Surrogate-model predictions

surrogate HSE06 predicts that the Clᵢ–Hᵢ center in 4H-SiC has an E_bind (positive means attraction) for Fermi level at the valence band maximum of 0.27 eV.
estimated HSE06 predicts that the O_As–Cuᵢ center in zinc blende GaAs has an E_bind (positive means attraction) for Fermi level at the conduction band minimum of 1.06 eV.